Surrogate-model predictions

Q: What does surrogate HSE06 give for substitutional Ti on the Zr site next to the N interstitial in monoclinic ZrO2?
A: The binding energy, neutral complex from neutral partners is 0.35 eV.

Q: What does ML-estimated HSE06 give for interstitial Mn beside P in place of one Y atom in bixbyite Y2O3?
A: The charge-conserving binding energy for P_Y(-2) + Mn_i(0) → P_Y–Mn_i(-2) is 2.05 eV.

Task: estimate the ML-predicted HSE06 result for Ti on the Hf site paired with a Cu atom at an interstitial site in ferroelectric orthorhombic HfO2.
Answer: binding energy, neutral complex from neutral partners 2.2 eV

Task: estimate the ML-predicted HSE06 result for the 1NN complex of Nb occupying one Ga site with Ta occupying one Ga site in wurtzite GaN.
Answer: binding energy for Nb_Ga(0) + Ta_Ga(0) → Nb_Ga–Ta_Ga(0) 0.73 eV

Task: estimate the ML-predicted HSE06 result for a F_O substitution next to substitutional selenium on the oxygen sublattice in rock-salt MgO.
Answer: reaction energy gain for F_O(+1) + Se_O(+2) → F_O–Se_O(+3) -0.51 eV

Q: What does surrogate HSE06 give for the nearest-neighbour pair of Zn at a site normally held by Si and Y substituting for Si in HfSiO4 (I41/amd)?
A: The charge-neutral pair binding energy is 0.78 eV.

Task: estimate the ML-HSE06 result for Hf on the Al site beside Be in place of one Al atom in θ-Al2O3 (C2/m).
Answer: fixed-charge binding energy for Be_Al(-1) + Hf_Al(+1) → Be_Al–Hf_Al(0) 0.73 eV

Task: estimate the estimated HSE06 result for substitutional Zr on the Si site as a nearest neighbour of P at a site normally held by Si in β-Si3N4.
Answer: binding energy of the pair in charge state -2 0.77 eV

Task: estimate the ML-predicted HSE06 result for the Re_Ge-S_Ge complex in germanium.
Answer: energy lowering upon pairing, Re_Ge(+1) + S_Ge(+2) → Re_Ge–S_Ge(+3) 0.81 eV

Task: estimate the surrogate HSE06 result for the Ca_Sr-Fe_i complex in tetragonal SrTiO3 (I4/mcm).
Answer: binding energy of the pair in charge state +3 0.14 eV

Task: estimate the surrogate HSE06 result for a single Si atom replacing C in the first coordination shell of the Pt-on-C substitution in C (Fd-3m).
Answer: binding energy with pair and constituents neutral -0.32 eV

Q: What does surrogate HSE06 give for a complex of C on the Si site and a Be_i interstitial in diamond cubic Si?
A: The binding energy, neutral complex from neutral partners is 0.54 eV.

Q: What does ML-predicted HSE06 give for the Be-on-B substitution as a nearest neighbour of Cl occupying one N site in h-BN (P63/mmc)?
A: The equilibrium binding energy at the valence band's top is 2.6 eV.

Q: What does ML-predicted HSE06 give for the S_N-Fe_i pair in 2H-AlN?
A: The pair binding energy for a Fermi level at mid-gap is -0.5 eV.

Q: What does surrogate HSE06 give for the As_In-Na_In complex in zinc-blende InP (F-43m)?
A: The binding energy for As_In(+1) + Na_In(-2) → As_In–Na_In(-1) is 0.81 eV.

Q: What does surrogate HSE06 give for Al on Zn's site next to Si on Zn's site in InGaZnO4 (P2/m) (an ordered alloy)?
A: The energy lowering upon pairing, Al_Zn(+1) + Si_Zn(+2) → Al_Zn–Si_Zn(+3) is -0.64 eV.

Q: What does surrogate HSE06 give for the nearest-neighbour pair of one O atom in place of a host Sn atom and Li on the Sn sublattice in rutile SnO2 (P42/mnm)?
A: The association energy for Li_Sn(-1) + O_Sn(0) → Li_Sn–O_Sn(-1) is 2.44 eV.

Q: What does ML-HSE06 give for Be on Si's site next to S on Si's site in 4H-SiC?
A: The binding energy (positive if they attract) (Be_Si(-2) + S_Si(+2) → Be_Si–S_Si(0)) is 2.11 eV.

Task: estimate the surrogate HSE06 result for the Al_Sn-Mn_Sn complex in litharge-type SnO.
Answer: binding energy associated with Al_Sn(-1) + Mn_Sn(0) → Al_Sn–Mn_Sn(-1) 0.1 eV

Q: What does surrogate HSE06 give for a complex of an Al_Zn substitution and zirconium substituting for zinc in wurtzite ZnO?
A: The reaction energy gain for Al_Zn(+1) + Zr_Zn(+2) → Al_Zn–Zr_Zn(+3) is -0.87 eV.

Task: estimate the estimated HSE06 result for the 1NN complex of the N-on-O substitution with Ta occupying one In site in bixbyite In2O3 (Ia-3).
Answer: pair binding energy at total charge +3 -0.27 eV

Task: estimate the surrogate HSE06 result for substitutional Li on the Zn sublattice paired with Y replacing a Zn atom in zinc-blende ZnTe.
Answer: binding energy associated with Li_Zn(-1) + Y_Zn(+1) → Li_Zn–Y_Zn(0) 0.38 eV

Q: What does ML-HSE06 give for the Ga_Zr-K_i complex in zircon-type ZrSiO4?
A: The charge-conserving binding energy for Ga_Zr(-1) + K_i(-1) → Ga_Zr–K_i(-2) is 1.3 eV.

Task: estimate the estimated HSE06 result for the Cd_Ga-Hf_Ga pair in 3C-GaP.
Answer: binding energy (positive if they attract) (Fermi level at the valence band's top) 0.39 eV